Estimates, from a fitted model

Columns: ML-estimated band gap [electron volts]; ML-estimated Debye temperature [K]; ML-estimated bulk modulus [GPa]; ML-estimated formation enthalpy [eV/at.]; ML-estimated static dielectric constant ε(0)
SrErCuSe2.8O0.2 2.10, 231, 56, -1.80, 14.0
NdCd3P3 0.81, 271, 62, -0.61, 21.0
NaScSiS4 2.81, 316, 38.7, -1.51, 11.2
Al0.64Ga0.36Te2Cu 1.63, 229, 52, -0.42, 10.4
monoclinic Te3P2 (P2_1/c) 1.35, 160, 19.6, 0.05, 28.0
YCd3P3 1.08, 286, 64, -0.63, 19.4
Eu1.96Sr0.04NBr 1.40, 229, 50, -1.71, 14.9
orthorhombic BaAg2SnO4 (I222) 2.03, 228, 69, -1.55, 12.6
K4N6O17Si3 4.43, 357, 32.6, -1.28, 5.0
K2SrAu2Se4 1.69, 153, 22.5, -1.00, 12.0
Cu8SnS6 1.24, 269, 72, -0.31, 13.4
KAs3F10 5.95, 209, 14.3, -2.36, 7.6
Ga2SnPbS6 2.08, 224, 32.9, -0.70, 17.5
CuGaSnSe4 1.27, 227, 40.1, -0.53, 11.6
CsPb0.1Sn0.9I3 1.27, 117, 14.5, -1.03, 30.8
trigonal K2Se0.94O0.06 (P-3m1) 1.94, 195, 19.0, -1.31, 6.3